ML estimates for known or invented materials:

| formula | symmetry | system | theory | remark | result |
|---|---|---|---|---|---|
| monoclinic La2 O6 Sn1 Zn1 | P2$_1$/c | temperature: 300 | ML-r2SCAN | - | κ$_L$ (avg., isotopically pure, 300 K, r2SCAN-BTE) 3.5 W/(m K) |
| Pt (111) in contact with orthorhombic perovskite-structured NaTaO$_3$ (001) | - | - | ML-r2SCAN+rVV10 with HSE06 band edges | - | barrier height Φ$_{Bn}$ 0.95 eV |
| amorphous ZrBSiO$_x$N$_y$ (Zr:B:Si = 56:36:8, O:N = 55:45) | - | - | ML-r2SCAN with HSE06's shift | a learned potential made the glass; this method failed a lab check | predicted E$_{Tauc}$ 3.48 eV |
| orthorhombic Al4 Gd2 O9 | Pbam | aluminum–gadolinium anti-site defect pair, charge: 0 | ML-r2SCAN | - | site-exchange energy for two neighboring atoms 3.36 eV |
| RbYS$_2$ (10$\bar{1}$4)/BiOI (001) stack | - | - | ML-r2SCAN+rVV10 with HSE06 band edges | - | valence band offset (RbYS$_2$ relative to BiOI) 1.60 eV |
| monoclinic Nb1 Se6 Ti1(10$\bar{2}$) slab | Pm | - | ML-r2SCAN+rVV10 | - | γ$_{surf}$ 0.24 J m-2 |
| orthorhombic Cd1 P1 Sb1 Sr2 | Cmc2$_1$ | - | ML-r2SCAN and r2SCAN+rVV10 | - | static k value 16.0 |
| rhombohedral Ca4 Se3 Te1(11$\bar{2}$0) slab | R3m | from the bulk band edges | ML-HSE06 | - | ionisation energy 5.45 eV |
| hexagonal B2 O1 S2 | P6$_3$/mmc | - | ML-r2SCAN | - | shear modulus μ 27.0 GPa |
| tetragonal As1 P1 Sb7 Sc7 | I4/mmm | - | ML-r2SCAN | - | room-temperature resistivity 26.5 μΩ·cm |
| In0.5625Ga0.4375P0.375Sb0.625/Cd0.6875Mg0.3125Se on InP(001) | - | - | ML-HSE06 + SOC | this method failed a lab check | valence band offset (In$_{0.5625}$Ga$_{0.4375}$P$_{0.375}$Sb$_{0.625}$ relative to Cd$_{0.6875}$Mg$_{0.3125}$Se) 1.59 eV |
| amorphous In$_{0.18}$Ge$_{0.25}$Te$_{0.51}$S$_{0.06}$ | - | - | ML-r2SCAN with HSE06's shift | a learned potential made the glass; this method failed a lab check | predicted E$_{Tauc}$ 0.58 eV |
| Ru (0001) in contact with rock salt-structured NaF (110) | - | - | ML-r2SCAN+rVV10 | this method failed a lab check | W$_{sep}$ 0.63 J m-2 |
| Ta$_{0.8}$Ti$_{0.2}$O$_{2.4}$/monolayer WS$_2$ gate stack | - | - | ML-r2SCAN with hybrid band edges | a learned potential made the glass; this method failed a lab check | conduction band offset (Ta$_{0.8}$Ti$_{0.2}$O$_{2.4}$ relative to WS$_2$) 0.51 eV |
| Al$_{0.8}$Sc$_{0.2}$O$_{1.5}$/monolayer MoTe$_2$ gate stack | - | - | ML-r2SCAN with hybrid band edges | a learned potential made the glass; this method failed a lab check | conduction band offset (Al$_{0.8}$Sc$_{0.2}$O$_{1.5}$ relative to MoTe$_2$) 1.80 eV |
| BaCaCo2F8 | P-1 | Co migration by the vacancy mechanism, charge: 1, path: the easiest | ML-HSE06 on a learned potential's paths | - | migration barrier 0.97 eV |
| CoB4O7 | Cmcm | - | ML-r2SCAN+U and HSE06 | - | static k value 8.1 |
| Fe (110) in contact with Li-terminated γ-LiAlO2-structured LiAlO$_2$ (101) | - | - | ML-r2SCAN+rVV10 with HSE06 band edges | - | barrier height Φ$_{Bn}$ 2.19 eV |
| amorphous AlSiHfO$_x$N$_y$ (Al:Si:Hf = 63:25:12, O:N = 50:50) | - | - | ML-r2SCAN+rVV10 | a learned potential made the glass | formation energy per atom (E$_{form}$) -2.21 eV per atom |
| amorphous Zr63Ti37 oxide | - | - | ML-r2SCAN+rVV10 | a learned potential made the glass | formation energy per atom (E$_{form}$) -3.54 eV per atom |
| largely disordered HfNi deposited on Al$_2$O$_3$, with 4.5 O/nm² at the interface | - | - | ML-r2SCAN | a learned potential made the glass | unrelaxed W$_{sep}$ 3.63 J m-2 |
| amorphous LaSiAlO$_x$N$_y$ (La:Si:Al = 41:42:17, O:N = 79:21) | - | - | ML-r2SCAN | a learned potential made the glass | predicted E$_g$ including tail states 3.37 eV |
| amorphous Zr75La25 oxynitride with 12% N | - | - | ML-r2SCAN+rVV10 | a learned potential made the glass | gravimetric density 5.69 g cm⁻³ |
| rhombohedral Al16 C8 S3 Se1 Te4 | R$\bar{3}$m | Te vacancy defect | ML-DD-RSH-CAM | further charges may be stable | (1+/0) charge transition level above the VBM 1.11 eV |
| orthorhombic Bi1 Ca2 O6 W1 | P2$_1$2$_1$2$_1$ | - | ML-r2SCAN+U | - | bulk modulus B 105 GPa |
| Ba3GeSe5 | Pnma | - | ML-r2SCAN+rVV10 | - | enthalpy of formation -1.79 eV per atom |
| crystalline Ru$_3$Hf deposited on ZrO$_2$, with 7 O/nm² at the interface | - | - | ML-r2SCAN | a learned potential made the glass; this method failed a lab check | effective metal work function 4.47 eV |
| Co2Si on Si(110), with segregated Ga | - | - | ML-r2SCAN | - | interfacial energy per unit area (γ$_{int}$) 0.61 J m-2 |
| orthorhombic Cs1 Na1 Pd1 Sb2 | Cmcm | - | ML-r2SCAN+rVV10 | - | shear modulus μ 12.3 GPa |
| tetragonal Ca4 Co1 O14 Si4 Zn1 | P$\bar{4}$ | - | ML-r2SCAN+U | - | hole effective mass 19.9 m₀ |
| amorphous Ge$_{0.29}$Te$_{0.32}$Se$_{0.35}$O$_{0.04}$ | - | - | ML-r2SCAN with HSE06's shift | a learned potential made the glass; this method failed a lab check | predicted E$_{Tauc}$ 0.99 eV |
| YNiRh2B | P4/mmm | - | ML-r2SCAN | - | enthalpy of formation -0.70 eV per atom |